Machine-learning estimates, not calculations

## Cu(001) on SiO2(110) (rutile structure)
ML-r2SCAN+rVV10 results
remark: this method failed a lab check: a work of adhesion's change between two substrates
work of separation: 0.93 J/m²

## film of cubic YSb (100) on NaTl-type LiGa (111)
ML-r2SCAN+rVV10 results
work of separation: 0.74 J/m²